Estimated by a model fitted to DFT

tetragonal BaNb7O9(001) on bcc Mo(100) by ML-estimated r²SCAN+rVV10 => work of separation W_sep 2.41 J/m^2
tetragonal HfSiS(001) on chalcopyrite CuBS2(101) by ML-estimated r²SCAN+rVV10 (remark: this method failed a lab check: work of separation) => work of separation W_sep 0.56 J/m^2
R-3c Al2O3(01-12) on I4/mmm Ba2ZrS4(001) by ML-estimated r²SCAN+rVV10 => work of separation W_sep 1.09 J/m^2
tetragonal Cr5B3(101) on tetragonal ZrAl3(001) by ML-estimated r²SCAN+rVV10 => work of separation W_sep 4.35 J/m^2
cubic FeSi(110) on orthorhombic K2Se3(100) by ML-estimated r²SCAN+rVV10 => work of separation W_sep 1.72 J/m^2
F-43m ZnS(100) on I41/a BaWO4(001) by ML-estimated r²SCAN+rVV10 => work of separation W_sep 0.79 J/m^2
hexagonal SrAgP(0001) on wurtz-stannite Cu2CdSiSe4(010) by ML-estimated r²SCAN+rVV10 => work of separation W_sep 0.71 J/m^2
Ag(111) on Mg-ended KMgF3(001) (cubic perovskite structure) by ML-estimated r²SCAN+rVV10 (remark: this method failed a lab check: a work of adhesion's change between two substrates) => work of separation W_sep 0.45 J/m^2
tetragonal Hf2Si(001) on orthorhombic RuSb2(101) by ML-estimated r²SCAN+rVV10 (remark: this method failed a lab check: work of separation) => work of separation W_sep 4.05 J/m^2
NaCl-type ThGe(100) on β′-NbRu(110) by ML-estimated r²SCAN+rVV10 => work of separation W_sep 3.26 J/m^2
fcc Pt(100) on WC-type ZrTe(10-11) by ML-estimated r²SCAN+rVV10 => work of separation W_sep 4.13 J/m^2
Si-terminated FeSi-type CoSi(111) with an Os(0001) overlayer by ML-estimated r²SCAN+rVV10 (remark: this method has passed no lab check, and failed one on pairs that react) => work of separation W_sep 4.23 J/m^2
tetragonal InBi(001) on cubic LuPd(110) by ML-estimated r²SCAN+rVV10 => work of separation W_sep 1.37 J/m^2
tetragonal AlInAs2(112) [zincblende (110)] on anti-bixbyite Mg3P2(110) by ML-estimated r²SCAN+rVV10 => work of separation W_sep 1.63 J/m^2
orthorhombic Ir2Si(010) on orthorhombic Sr2SnS4(100) by ML-estimated r²SCAN+rVV10 (remark: this method failed a lab check: work of separation) => work of separation W_sep 0.86 J/m^2
Pm-3m Fe4N(111) on Fm-3m MgSe(100) by ML-estimated r²SCAN+rVV10 (remark: this method failed a lab check: work of separation) => work of separation W_sep 1.51 J/m^2
Fm-3m Au(111) on Pnma SrH2(100) by ML-estimated r²SCAN+rVV10 (remark: this method failed a lab check: work of separation) => work of separation W_sep 1.29 J/m^2
wurtzite-type BeO(10−10) with a Sr(001) overlayer by ML-estimated r²SCAN+rVV10 (remark: this method failed a lab check: a work of adhesion's change between two substrates) => work of separation W_sep 0.61 J/m^2
P63/mmc Tc(10-11) on P-31c Ti6O(0001) by ML-estimated r²SCAN+rVV10 => work of separation W_sep 5.76 J/m^2
cubic GaSb(110) on orthorhombic CaB2O4(001) by ML-estimated r²SCAN+rVV10 => work of separation W_sep 0.26 J/m^2
cubic BaZrO3(110) on tetragonal BaHfN2(001) by ML-estimated r²SCAN+rVV10 => work of separation W_sep 0.61 J/m^2
1T-PtTe2(0001) on α-Pa(101) by ML-estimated r²SCAN+rVV10 => work of separation W_sep 2.08 J/m^2
wurtzite-type GaN(10−10) with a Pt(111) overlayer by ML-estimated r²SCAN+rVV10 (remark: this method failed its lab check) => work of separation W_sep 2.36 J/m^2
cubic LaS(100) on orthorhombic Co2Si(001) by ML-estimated r²SCAN+rVV10 => work of separation W_sep 2.33 J/m^2
α-Ga(100) on hexagonal MnAs(10-10) by ML-estimated r²SCAN+rVV10 => work of separation W_sep 1.14 J/m^2
cubic SrS(100) on trigonal PtS2(0001) by ML-estimated r²SCAN+rVV10 => work of separation W_sep 0.43 J/m^2
cubic Pd3Sn(100) on B2 ErMg(110) by ML-estimated r²SCAN+rVV10 => work of separation W_sep 3.9 J/m^2
orthorhombic Ti9Se2(010) on monoclinic LaVO4(001) by ML-estimated r²SCAN+rVV10 (remark: this method failed a lab check: work of separation) => work of separation W_sep 2.05 J/m^2
hexagonal Pt2B(0001) on cubic PmPo(100) by ML-estimated r²SCAN+rVV10 => work of separation W_sep 2.43 J/m^2
Ga2O3(0001) (corundum type) with an Au(111) overlayer by ML-estimated r²SCAN+rVV10 (remark: this method failed a lab check: a work of adhesion's change between two substrates) => work of separation W_sep 0.84 J/m^2
WC-type ZrTe(10-11) on fcc Rh(111) by ML-estimated r²SCAN+rVV10 => work of separation W_sep 3.72 J/m^2
tetragonal Ba2CaWO6(112) on double perovskite Ca3WO6(10-1) by ML-estimated r²SCAN+rVV10 => work of separation W_sep 2.81 J/m^2